Approximate values from a learned model for real and hypothetical materials (not first-principles results).

crystal, space group, functional, electronic permittivity by r2SCAN
AlMg2SbO6, No. 148, ML-r2SCAN meta-GGA, 3.4